{"compound": "a-Si₀.₈₁Y₀.₁₄Al₀.₀₅OxNy (N/(N+O) = 0.42)", "method": "ML-r²SCAN", "remark": "a learned potential made the glass", "static dielectric constant": 8.1}
{"compound": "a-Ag₁₆As₃₉Sb₁₄Se₃₁", "method": "ML-r²SCAN", "remark": "a learned potential made the glass", "static dielectric constant": 24.5}